Estimated by a model fitted to DFT

We ran surrogate r²SCAN+rVV10 on Ta(110) on SiO2(110) (rutile structure) (remark: this method failed a lab check: a work of adhesion's change between two substrates) and found that its work of separation W_sep is 1.7 J/m².

When the LuIr2(100)/Si3Ge(110) [diamond structure (100)] interface is calculated with surrogate r²SCAN+rVV10 (remark: this method failed a lab check: work of separation), the work of separation W_sep is 4.7 J/m².

When Pm-3m CoGa(111) on R-3c Ga2O3(10-11) is calculated with surrogate r²SCAN+rVV10 (remark: this method failed a lab check: work of separation), the work of separation W_sep is 2 J/m².

When La(111) in contact with W2C(111) is calculated with surrogate r²SCAN+rVV10 (remark: this method has passed no lab check, and failed one on pairs that react), the work of separation W_sep is 3 J/m².

We ran surrogate r²SCAN+rVV10 on the ThNi2(0001)/BaS3(100) interface (remark: this method failed a lab check: work of separation) and found that its work of separation W_sep is 3.9 J/m².

We ran surrogate r²SCAN+rVV10 on the Ag(100)/InS(100) interface (remark: this method failed a lab check: work of separation) and found that its work of separation W_sep is 0.7 J/m².

When the V(100)/GaSb(100) interface is calculated with surrogate r²SCAN+rVV10 (remark: this method failed a lab check: work of separation), the work of separation W_sep is 3.1 J/m².

When P63/mmc V2GaC(10-10) on I41/amd Sn(101) is calculated with surrogate r²SCAN+rVV10, the work of separation W_sep is 1.6 J/m².

We ran surrogate r²SCAN+rVV10 on the ScPt3(110)/YP(100) interface and found that its work of separation W_sep is 2.7 J/m².

We ran surrogate r²SCAN+rVV10 on CuAu(101) in contact with Ti-terminated Ti5Si3(10−11) (remark: this method has passed no lab check, and failed one on pairs that react) and found that its work of separation W_sep is 3.3 J/m².

We ran surrogate r²SCAN+rVV10 on the RuS2(100)/AlP(110) interface and found that its work of separation W_sep is 1.2 J/m².

When the MgCl2(0001)/BaSnF6(10-10) interface is calculated with surrogate r²SCAN+rVV10, the work of separation W_sep is 0.2 J/m².

When the W5Si3(100)/Ca3PN(110) interface is calculated with surrogate r²SCAN+rVV10 (remark: this method failed a lab check: work of separation), the work of separation W_sep is 2.4 J/m².

We ran surrogate r²SCAN+rVV10 on P63/m Si3N4(10-10) on P-3m1 CaI2(0001) and found that its work of separation W_sep is 0.3 J/m².

When Pm-3m ZrRh3(100) on Pna21 BiInO3(110) is calculated with surrogate r²SCAN+rVV10 (remark: this method failed a lab check: work of separation), the work of separation W_sep is 1.7 J/m².

When the SrAg5(0001)/Na3P(0001) interface is calculated with surrogate r²SCAN+rVV10 (remark: this method failed a lab check: work of separation), the work of separation W_sep is 0.9 J/m².